{"compound": "Ba2PdAuBi2", "space_group": "P-6m2", "method": "ML-r2SCAN+rVV10", "lowest volume plasmon energy E_p [eV]": 10}
{"compound": "intermetallic ScYMg₂", "space_group": "P4/mmm", "method": "ML-r2SCAN", "lowest volume plasmon energy E_p [eV]": 12}
{"compound": "intermetallic NiPt₂Cu₂", "space_group": "C2/m", "method": "ML-r2SCAN", "lowest volume plasmon energy E_p [eV]": 22}
{"compound": "intermetallic NiPt₂Sn₈", "space_group": "P1̄", "method": "ML-r2SCAN", "lowest volume plasmon energy E_p [eV]": 15}
{"compound": "lithium rhodium telluride LiRhTe₄", "space_group": "C2/m", "method": "ML-r2SCAN+rVV10", "lowest volume plasmon energy E_p [eV]": 18}
{"compound": "Al4MoIr", "space_group": "F-43m", "method": "ML-r2SCAN", "lowest volume plasmon energy E_p [eV]": 19}
{"compound": "Ba4Ga8Co3Bi2Au3", "space_group": "P-4m2", "method": "ML-r2SCAN", "lowest volume plasmon energy E_p [eV]": 12}
{"compound": "yttrium bismuth antimonide YBi₂Sb₂", "space_group": "Cmcm", "method": "ML-r2SCAN+rVV10", "lowest volume plasmon energy E_p [eV]": 15}
{"compound": "strontium palladium aluminum antimonide Sr₂Pd₄Al₃Sb", "space_group": "P4̄m2", "method": "ML-r2SCAN", "lowest volume plasmon energy E_p [eV]": 12}
{"compound": "intermetallic Sr₃Ir₂Zn₄", "space_group": "C2/m", "method": "ML-r2SCAN", "lowest volume plasmon energy E_p [eV]": 10}
{"compound": "intermetallic Ca₂CuZn₃Ga₄", "space_group": "P4̄m2", "method": "ML-r2SCAN", "lowest volume plasmon energy E_p [eV]": 13}
{"compound": "erbium magnesium indium selenide ErMgIn₂Se₄", "space_group": "Fmm2", "method": "ML-r2SCAN+rVV10", "lowest volume plasmon energy E_p [eV]": 10}
{"compound": "Cs2KBaF6", "space_group": "Fm-3m", "method": "ML-r2SCAN", "lowest volume plasmon energy E_p [eV]": 1}
{"compound": "SrRhZn2", "space_group": "Cmcm", "method": "ML-r2SCAN", "lowest volume plasmon energy E_p [eV]": 10}
{"compound": "NSScZr", "space_group": "P6₃mc", "method": "ML-r2SCAN", "lowest volume plasmon energy E_p [eV]": 18}
{"compound": "AuB₈Pt₅Rh₅Zn", "space_group": "P6₃/mmc", "method": "ML-r2SCAN", "lowest volume plasmon energy E_p [eV]": 19}
{"compound": "calcium indium copper silicide Ca₄InCu₂Si", "space_group": "P3m1", "method": "ML-r2SCAN+rVV10", "lowest volume plasmon energy E_p [eV]": 11}
{"compound": "Co₃Pd₃ScSn₅Y₆", "space_group": "R3m", "method": "ML-r2SCAN", "lowest volume plasmon energy E_p [eV]": 14}
{"compound": "AgAu₂Ba₆Sc₆Zn₉", "space_group": "P4/mmm", "method": "ML-r2SCAN", "lowest volume plasmon energy E_p [eV]": 10}
{"compound": "intermetallic GaFeNi₂Pt₄", "space_group": "Cmmm", "method": "ML-r2SCAN", "lowest volume plasmon energy E_p [eV]": 20}
{"compound": "intermetallic Sc₆Ti₂Mo₁₃Ru₉", "space_group": "P4/mmm", "method": "ML-r2SCAN", "lowest volume plasmon energy E_p [eV]": 11}
{"compound": "La3Zr8Al4Cu3", "space_group": "C2/m", "method": "ML-r2SCAN", "lowest volume plasmon energy E_p [eV]": 14}
{"compound": "barium palladium chloride Ba₄PdCl₃", "space_group": "Pmm2", "method": "ML-r2SCAN", "lowest volume plasmon energy E_p [eV]": 5}
{"compound": "calcium palladium gallium silicide Ca₃PdGa₃Si₂", "space_group": "P6̄2m", "method": "ML-r2SCAN", "lowest volume plasmon energy E_p [eV]": 14}